1. Cu2ZnGeTe4(001) [I-4]/MoSe2(0001) [P63/mmc] heterojunction, fit 2: ML-r2SCAN+rVV10 with HSE06 band edges VBM of Cu2ZnGeTe4 relative to MoSe2 0.58 eV
2. CsCuO(100) [Cmcm]/PdSe(100) [P42/mbc] heterojunction: ML-r2SCAN+rVV10 with HSE06 band edges VBM of CsCuO relative to PdSe 0.20 eV